Properties predicted by machine learning for real and hypothetical materials (not calculations)

Calculations on Pb7SnTe8 (P-1, No. 2) with ML-G0W0 with spin-orbit coupling yield an estimated VBM–CBM gap of 0.6 eV.
Calculations on K2BaMgBr6 (Cmc21, No. 36) with ML-HSE06 yield an estimated VBM–CBM gap of 5.2 eV.
With ML-HSE06, we obtain for K9Cr3SbSe16 (P-4, No. 81) an estimated VBM–CBM gap of 1.3 eV.
With ML-G0W0 with spin-orbit coupling, we obtain for In5GaCl8 (P42/m, No. 84) an estimated VBM–CBM gap of 3.8 eV.
Calculations on Cs2TiSnW2O8(AsO4)2 (P3, No. 143) with ML-HSE06 yield an estimated VBM–CBM gap of 4.4 eV.
Calculations on As3CO9 (Cc, No. 9) with ML-GW (G0W0 from r2SCAN) yield an estimated VBM–CBM gap of 5.6 eV.
With ML-HSE06, we obtain for Cu3RuCl8 (P1, No. 1) an estimated VBM–CBM gap of 0.7 eV.
Calculations on C16H14GaN5 (P21, No. 4) with ML-HSE06 yield an estimated VBM–CBM gap of 3.9 eV.